Machine-learning estimates, not calculations

With ML-r2SCAN+rVV10, we obtain for bcc V(100) on top of tetragonal MnF2(110) (remark: this method failed a lab check: work of separation) an ideal work of separation of 2.02 J/m2.

With ML-r2SCAN+rVV10, we obtain for cubic YbHg(110) on top of tetragonal SnO2(100) (remark: this method failed a lab check: work of separation) an ideal work of separation of 2.39 J/m2.

Calculations on tetragonal CrO2(110) on top of orthorhombic CaSO4(100) with ML-r2SCAN+rVV10 (remark: this method failed a lab check: work of separation) yield an ideal work of separation of 1 J/m2.

Calculations on P4mm BaTiO3(100) on P43212 Cu2S(101) with ML-r2SCAN+rVV10 yield an ideal work of separation of 0.73 J/m2.

With ML-r2SCAN+rVV10, we obtain for tetragonal PbClF(001) on top of hexagonal AgCoO2(0001) an ideal work of separation of 0.61 J/m2.

With ML-r2SCAN+rVV10, we obtain for Fm-3m Al(100) on Cmc21 BaMgF4(010) (remark: this method failed a lab check: work of separation) an ideal work of separation of 0.29 J/m2.

Calculations on cubic Yb(111) on top of rhombohedral CuRhO2(10-14) with ML-r2SCAN+rVV10 (remark: this method failed a lab check: work of separation) yield an ideal work of separation of 4.31 J/m2.

With ML-r2SCAN+rVV10, we obtain for bcc V(100) on top of cubic ZrRh3(100) an ideal work of separation of 5.66 J/m2.